{"formula": "amorphous Bi71Si29 oxide", "xc": "ML-r2SCAN+rVV10", "remark": "a learned potential made the glass", "material density [g/cm^3]": 7.2}
{"formula": "glassy Si0.59La0.24Al0.17O0.806N0.659", "xc": "ML-r2SCAN+rVV10", "remark": "a learned potential made the glass", "material density [g/cm^3]": 4.0}
{"formula": "amorphous Zr65Hf21Pb14 oxide", "xc": "ML-r2SCAN+rVV10", "remark": "a learned potential made the glass", "material density [g/cm^3]": 6.8}
{"formula": "glassy Ga24Ge21Sb12Te43", "xc": "ML-r2SCAN+rVV10", "remark": "a learned potential made the glass", "material density [g/cm^3]": 5.5}
{"formula": "melt-quenched amorphous Ni87W13", "xc": "ML-DFT-r2SCAN", "remark": "a learned potential made the glass", "material density [g/cm^3]": 11.1}
{"formula": "glassy Si0.89Te0.11O0.478N1.015", "xc": "ML-r2SCAN+rVV10", "remark": "a learned potential made the glass", "material density [g/cm^3]": 3.3}
{"formula": "glassy (Ta2O5)0.667(Y2O3)0.185(HfO2)0.148", "xc": "ML-r2SCAN+rVV10", "remark": "a learned potential made the glass", "material density [g/cm^3]": 7.5}
{"formula": "amorphous Hf47Ga42Si11 oxide", "xc": "ML-r2SCAN+rVV10", "remark": "a learned potential made the glass", "material density [g/cm^3]": 7.0}
{"formula": "glassy Ge7Te83Se10", "xc": "ML-r2SCAN+rVV10", "remark": "a learned potential made the glass", "material density [g/cm^3]": 5.5}
{"formula": "glassy In0.8Al0.2O1.147N0.235", "xc": "ML-r2SCAN+rVV10", "remark": "a learned potential made the glass", "material density [g/cm^3]": 6.3}
{"formula": "melt-quenched amorphous Ni88Sn12", "xc": "ML-DFT-r2SCAN", "remark": "a learned potential made the glass", "material density [g/cm^3]": 9.1}
{"formula": "amorphous Pb49Ba44Bi7 oxide", "xc": "ML-r2SCAN+rVV10", "remark": "a learned potential made the glass", "material density [g/cm^3]": 6.9}
{"formula": "melt-quenched amorphous Fe69Co23Zr8", "xc": "ML-DFT-r2SCAN", "remark": "a learned potential made the glass", "material density [g/cm^3]": 7.8}
{"formula": "melt-quenched amorphous Co66Ni12Fe9B13", "xc": "ML-DFT-r2SCAN", "remark": "a learned potential made the glass", "material density [g/cm^3]": 8.5}
{"formula": "glassy (Ta2O5)0.754(BaO)0.246", "xc": "ML-r2SCAN+rVV10", "remark": "a learned potential made the glass", "material density [g/cm^3]": 7.3}
{"formula": "glassy Si0.69Sr0.16Al0.15O0.883N0.588", "xc": "ML-r2SCAN+rVV10", "remark": "a learned potential made the glass", "material density [g/cm^3]": 3.1}
{"formula": "amorphous Si60B40 oxynitride with 18% N", "xc": "ML-r2SCAN+rVV10", "remark": "a learned potential made the glass", "material density [g/cm^3]": 2.2}
{"formula": "glassy In22Ta20Te58", "xc": "ML-r2SCAN+rVV10", "remark": "a learned potential made the glass", "material density [g/cm^3]": 7.0}
{"formula": "glassy (Al2O3)0.333(Ta2O5)0.315(K2O)0.204(MgO)0.148", "xc": "ML-r2SCAN+rVV10", "remark": "a learned potential made the glass", "material density [g/cm^3]": 5.0}
{"formula": "amorphous Sn43In33Zn13Al11 oxide", "xc": "ML-r2SCAN+rVV10", "remark": "a learned potential made the glass", "material density [g/cm^3]": 6.3}
{"formula": "glassy Si0.95Sr0.05O0.78N0.78", "xc": "ML-r2SCAN+rVV10", "remark": "a learned potential made the glass", "material density [g/cm^3]": 2.8}
{"formula": "glassy (ZnO)0.866(In2O3)0.07(SnO2)0.064", "xc": "ML-r2SCAN+rVV10", "remark": "a learned potential made the glass", "material density [g/cm^3]": 5.9}
{"formula": "glassy (SnO2)0.693(In2O3)0.157(Ga2O3)0.111(Ta2O5)0.039", "xc": "ML-r2SCAN+rVV10", "remark": "a learned potential made the glass", "material density [g/cm^3]": 6.6}
{"formula": "glassy Zn5Ge28Se67", "xc": "ML-r2SCAN+rVV10", "remark": "a learned potential made the glass", "material density [g/cm^3]": 4.2}
{"formula": "amorphous Si66Al22Ca12 oxynitride with 34% N", "xc": "ML-r2SCAN+rVV10", "remark": "a learned potential made the glass", "material density [g/cm^3]": 2.8}
{"formula": "amorphous Ni40Si48W12", "xc": "ML-DFT-r2SCAN", "remark": "a learned potential made the glass", "material density [g/cm^3]": 7.9}
{"formula": "amorphous Zn59Ge20Ga11Mg10 oxide", "xc": "ML-r2SCAN+rVV10", "remark": "a learned potential made the glass", "material density [g/cm^3]": 5.0}
{"formula": "melt-quenched amorphous Co69Hf10P21", "xc": "ML-DFT-r2SCAN", "remark": "a learned potential made the glass", "material density [g/cm^3]": 9.2}
{"formula": "melt-quenched amorphous Cu42Zr24Ta15P19", "xc": "ML-DFT-r2SCAN", "remark": "a learned potential made the glass", "material density [g/cm^3]": 8.7}
{"formula": "glassy (SiO2)0.795(B2O3)0.169(P2O5)0.036", "xc": "ML-r2SCAN+rVV10", "remark": "a learned potential made the glass", "material density [g/cm^3]": 2.1}
{"formula": "amorphous Sc54Si46 oxide", "xc": "ML-r2SCAN+rVV10", "remark": "a learned potential made the glass", "material density [g/cm^3]": 3.1}
{"formula": "amorphous Ge14Se82S4", "xc": "ML-r2SCAN+rVV10", "remark": "a learned potential made the glass", "material density [g/cm^3]": 4.1}